A fitted model's guesses for materials that may not exist (not first-principles results)

HfTi3Ni8B4Ru4 [P4/mmm]; ML-DFT (r2SCAN); spectral extent of optical hyperbolicity 0.000 eV